These calculated values have been blurred a little, so none is exact

| Formula | Symmetry | System | Functional | Remark | Result |
|---|---|---|---|---|---|
| rhombohedral LaAlO3 | R-3c | substitutional F on the O sublattice paired with the La vacancy | approximate HSE06 | - | binding energy (positive if they attract) (between neutral defects) 5.5 eV |
| rock-salt MgO | - | nearest-neighbor pair of Ga replacing a Mg atom and a Ga_Mg substitution | approximate HSE06 | - | binding energy (Fermi level at mid-gap) -0.46 eV |
| monoclinic HfO2 | P21/c | Y-on-Hf substitution and the Sc_Hf substitutional defect side by side | approximate HSE06 | - | neutral-state association energy 0.98 eV |
| alpha-Al2O3 | R-3c | Si on Al's site next to a vacancy of Al | approximate HSE06 | Si_Al–v_Al can rearrange into a lower defect; v_Al can rearrange into a lower defect | pair binding energy at total charge +1 0.49 eV |
| zinc-blende GaP | - | complex of nitrogen on the phosphorus site and a vacant gallium site | approximate HSE06 | N_P–v_Ga can rearrange into a lower defect; v_Ga can rearrange into a lower defect | reaction energy gain for N_P(0) + v_Ga(-3) → N_P–v_Ga(-3) 0.82 eV |
| bulk 2H-WSe2 | - | W vacancy immediately neighbouring the V_W defect | approximate HSE06 | v_W–v_W(-3) may not be converged | binding energy with the Fermi level at the conduction band's bottom 0.86 eV |
| wurtzite GaN | - | C on the Ga sublattice in the first coordination shell of the N_i defect | approximate HSE06 | - | energy released by the reaction C_Ga(+1) + N_i(+1) → C_Ga–N_i(+2) 1.78 eV |
| silicon | - | As on the Si site next to a F interstitial | approximate HSE06 | - | binding energy in the neutral charge state 1.12 eV |